Estimated by a model fitted to DFT

| Formula | Symmetry | System | Theory | Remark | Result |
|---|---|---|---|---|---|
| sphalerite ZnSe | - | Sb_Zn-Na_i pair | ML-predicted HSE06 | shallow levels aren't counted | +2/+1 ionization level above the VBM 1.51 eV |
| diamond | - | N at an interstitial site paired with the Be-on-C substitution at nearest-neighbour distance | ML-predicted HSE06 | shallow levels aren't counted | location of ε(0/-1) above the valence band edge 2.28 eV |
| m-ZrO2 | - | C_Zr-V_Zr complex | estimated HSE06 | - | energy gain upon C_Zr(+1) + v_Zr(0) → C_Zr–v_Zr(+1) 1.1 eV |
| cubic AlAs | - | Cl replacing an As atom next to F on the As site | ML-predicted HSE06 | shallow levels aren't counted | transition level above valence band (+4/+2) 0.18 eV |
| wurtzite GaN | P63mc | Li on the Ga sublattice paired with a single Nb atom replacing Ga at nearest-neighbour distance | estimated HSE06 | - | binding energy (positive if they attract) (Fermi level at mid-gap) 2.25 eV |
| 4H-SiC | P63mc | Cl_Si-Sr_C complex | surrogate HSE06 | - | association energy for Cl_Si(0) + Sr_C(-1) → Cl_Si–Sr_C(-1) 3.54 eV |
| zinc-blende InP | F-43m | As_In-F_i complex | ML-predicted HSE06 | - | charge-conserving binding energy for As_In(+1) + F_i(-1) → As_In–F_i(0) 0.52 eV |
| silicon | - | nearest-neighbor pair of a zinc atom occupying a silicon site and silver on the silicon site | surrogate HSE06 | - | binding energy (positive if they attract) (Ag_Si(0) + Zn_Si(-1) → Ag_Si–Zn_Si(-1)) 1.69 eV |
| zircon-type HfSiO4 | - | B on Hf's site next to C on Hf's site | surrogate HSE06 | shallow levels aren't counted | ε(0/-1) above the valence band maximum 1.41 eV |
| Cu2O | Pn-3m | Hf_Cu-Si_Cu pair | ML-predicted HSE06 | - | binding energy (Fermi level at the valence band's top) -0.34 eV |
| wurtzite AlN | - | tungsten at an aluminum site paired with a nitrogen atom at an interstitial site | ML-HSE06 | - | complex binding energy for total charge -3 1.94 eV |
| ferroelectric orthorhombic HfO2 | - | first-neighbour pair formed by interstitial Cr and a single H interstitial | estimated HSE06 | - | neutral-state association energy 1.96 eV |